Machine-learning estimates, not calculations

ML-predicted HSE06 run on monoclinic hafnium dioxide (P21/c), interstitial Cu atom complexed with an interstitial Cu atom (Cu_i–Cu_i) (remark: shallow levels aren't counted) finished: (4+/3+) charge transition level above the VBM = 1.85 eV
ML-estimated HSE06 run on 4H-carborundum, Mg dopant on a Si site complexed with an interstitial Fe atom (Mg_Si–Fe_i) (remark: shallow levels aren't counted) finished: (2+/+) charge transition level above the VBM = 0.03 eV